Crystal	Space group	Case	Method	Defect formation energy [eV]
Pt2TeO7	P21/c, monoclinic	neutral oxygen vacancy (VO), O-rich	ML-DFT (r2SCAN)	1.87
K2Ti2O3Se2	P-6m2, hexagonal	neutral potassium vacancy (VK), K-rich	ML-DFT (r2SCAN)	2.79